# Estimates from a network trained on simulations for materials that may not exist

| crystal | symmetry | method | predicted minimum direct band gap with spin-orbit coupling [eV] |
|---|---|---|---|
| Zn2PdF8 | C2/m | ML-HSE06 | 3.8 |
| Cs2MgCuF6 | Fm-3m | ML-HSE06 | 4.1 |
| KGdW2O8 | C2/m | ML-HSE06 | 5.2 |
| Cs2AuBrF8 | Immm | ML-r2SCAN | 2.6 |